Estimates for ideal, clean interfaces

Formula & Theory & Remark & Result \\
\hline
hexagonal TaSi$_{2}$(10$\bar{1}$1)/body-centered tetragonal In(001) stack & ML-estimated r2SCAN+rVV10 & - & work of separation per unit area 1.71 J/m2 \\
tetragonal PtS(101)/monoclinic As$_{2}$Te$_{3}$(201) stack & ML-estimated r2SCAN+rVV10 & - & work of separation per unit area 0.53 J/m2 \\
orthorhombic ScGe(010)/A15 Nb$_{3}$Te(100) stack & ML-estimated r2SCAN+rVV10 & - & work of separation per unit area 2.45 J/m2 \\
Co(0001) deposited on NaF(110) & ML-estimated r2SCAN+rVV10 & this method failed a lab check: a work of adhesion's change between two substrates & interface separation energy 0.54 J/m2 \\
orthorhombic NbB(010)/tetragonal V$_{5}$Si$_{3}$(100) stack & ML-estimated r2SCAN+rVV10 & - & work of separation per unit area 6.22 J/m2 \\
AlB2-type ThNi$_{2}$(0001)/cubic YZn(110) stack & ML-estimated r2SCAN+rVV10 & - & work of separation per unit area 3.72 J/m2 \\
fcc Ag(110)/cubic KBr(100) stack & ML-estimated r2SCAN+rVV10 & this method failed a lab check: work of separation & work of separation per unit area 0.38 J/m2 \\
hcp Os(0001)/tetragonal Nb$_{5}$Si$_{3}$(100) stack & ML-estimated r2SCAN+rVV10 & - & work of separation per unit area 5.07 J/m2 \\
tetragonal Ti$_{5}$Te$_{4}$(110)/orthorhombic Ca$_{2}$Ge(001) stack & ML-estimated r2SCAN+rVV10 & this method failed a lab check: work of separation & work of separation per unit area 0.78 J/m2 \\
Pmmn Cu3Al(100) on Pm-3m TbHg(111) & ML-estimated r2SCAN+rVV10 & - & work of separation per unit area 2.35 J/m2 \\
Pb(001) deposited on β-gallia-structured Al$_{2}$O$_{3}$(100) & ML-estimated r2SCAN+rVV10 & this method failed a lab check: a work of adhesion's change between two substrates & interface separation energy 0.36 J/m2 \\
hexagonal AlB$_{2}$(10$\bar{1}$2)/monoclinic Ga$_{4}$GeO$_{8}$(001) stack & ML-estimated r2SCAN+rVV10 & this method failed a lab check: work of separation & work of separation per unit area 2.93 J/m2 \\
Cmcm LaRh(001) on P4/mmm CoPt(001) & ML-estimated r2SCAN+rVV10 & - & work of separation per unit area 3.5 J/m2 \\
orthorhombic ZrSi(111)/monoclinic HgCdO$_{2}$(100) stack & ML-estimated r2SCAN+rVV10 & this method failed a lab check: work of separation & work of separation per unit area 2.2 J/m2 \\
bcc V(100)/B2 TiTc(110) stack & ML-estimated r2SCAN+rVV10 & - & work of separation per unit area 4.57 J/m2 \\
tetragonal Ir$_{3}$Si(110)/hexagonal Ru(0001) stack & ML-estimated r2SCAN+rVV10 & - & work of separation per unit area 5.48 J/m2 \\
hexagonal Zr(0001)/tetragonal MoSi$_{2}$(110) stack & ML-estimated r2SCAN+rVV10 & - & work of separation per unit area 4.12 J/m2 \\
cubic ZrN(100)/CaFe2O4-type SrIn$_{2}$O$_{4}$(001) stack & ML-estimated r2SCAN+rVV10 & this method failed a lab check: work of separation & work of separation per unit area 2.02 J/m2 \\
rhombohedral LiPb(11$\bar{2}$0)/cubic Sc$_{3}$InN(110) stack & ML-estimated r2SCAN+rVV10 & - & work of separation per unit area 1.54 J/m2 \\
Rh(001) deposited on CaZrO$_{3}$(001) & ML-estimated r2SCAN+rVV10 & this method failed a lab check: a work of adhesion's change between two substrates & interface separation energy 1.69 J/m2 \\
cubic ScAl$_{3}$(111)/cubic NiMnSb(100) stack & ML-estimated r2SCAN+rVV10 & - & work of separation per unit area 2.94 J/m2 \\
Os(0001) deposited on HfSi(111) & ML-estimated r2SCAN+rVV10 & this method has passed no lab check, and failed one on pairs that react & interface separation energy 4.16 J/m2 \\
tetragonal AlInP$_{2}$(001) [zincblende (100)]/orthorhombic Na$_{3}$AgO$_{2}$(001) stack & ML-estimated r2SCAN+rVV10 & - & work of separation per unit area 1.36 J/m2 \\
CuZn(110) deposited on corundum-structured Al$_{2}$O$_{3}$(01$\bar{1}$2) & ML-estimated r2SCAN+rVV10 & this method failed a lab check: a work of adhesion's change between two substrates & interface separation energy 0.97 J/m2 \\